Rough figures, taken from calculations and perturbed at random.

The approximate r²SCAN with HSE06 band edges prediction for the hole injection barrier of HfPt3 in contact with 4H-SiC (0001) (remark: this method failed its lab check) is about 1.3 eV.
As for hydrogen diffusing interstitially in bixbyite scandium oxide (#206, q=+1), the three-dimensional migration energy with approximate r²SCAN comes out at 1.00 eV.
For a Σ9(221) grain boundary in Cu with substitutional S at the loose site, the per-defect segregation energy expected from approximate r²SCAN is about -0.49 eV.
Next is Be on CdS(10-10) (remark: this method failed a lab check: a barrier's change between two contacts on one III–V crystal; this method failed a lab check: a barrier's change between two nitrides or other such compounds on Si or Ge), where approximate r²SCAN with HSE06 band edges puts the electron injection barrier at -0.39 eV.
Our approximate HSE06 estimate of the pairing energy for neutral pair from neutral constituents (isolated defects minus complex) for B_Si–Cu_i in alpha-quartz silica is about 6.19 eV.
The table lists the approximate HSE06 change in ΔE_v and ΔE_c (Si0.5Ge0.5 − Si) for lead substituted for germanium or silicon at the interface of Si0.5Ge0.5 grown on Si(111) (1.95×10¹⁴ per cm²) (remark: the alloy is an ordered stand-in) as about -0.03 eV.
Approximate LDA (VASP, on a learned potential's structure, grain ang: 14, relaxed ang: 3) per-defect segregation energy for a (10-14) grain boundary in Ru, second form, with O in hole 2: -2.56 eV.
Question: For a Ga_i center in wurtzite gallium nitride, what is the (+1/+2) defect level above the top of the valence band in approximate HSE06? Answer: about 2.0 eV.
Method: approximate HSE06; property: metastable (-2/-1) defect level below the bottom of the conduction band; structure: V_O–V_Ti in tetragonal strontium titanate (remark: sensitive to the host's soft mode; the perfect host can distort, which the reference lacks); value: about 2.3 eV.
Estimated ΔG_seg (bulk → GB) for platinum in nickel at 550 K (approximate r²SCAN): about -0.34 eV.
As for a ZnTe0.1875S0.8125/Mg0.3125Zn0.6875S heterostructure, (110) orientation, at the in-plane lattice constant of Zn0.6875Mg0.3125S, the ΔE_v (ZnS0.8125Te0.1875 relative to Zn0.6875Mg0.3125S) with approximate HSE06 + SOC comes out at 0.98 eV.
For substitutional C on Ge or Si sites at the Si/Si0.75Ge0.25(001) heterointerface (0.41×10¹⁴ per cm²) (remark: the alloy is an ordered stand-in), the approximate r²SCAN change in the band-edge discontinuities (silicon minus Si0.75Ge0.25) is 0.02 eV.
The short answer is that the approximate HSE06 pairing energy for neutral pair from neutral constituents (isolated defects minus complex) for Si on Ga's site next to a vacancy of O in β-Ga2O3 (C2/m) is about -0.8 eV.
With the approximate HSE06 functional, the (0/+1) defect level above the top of the valence band for Li on Zn's site next to Sn on Ga's site in InGaZnO4 (P2/m, an ordered alloy) works out to 0.48 eV.
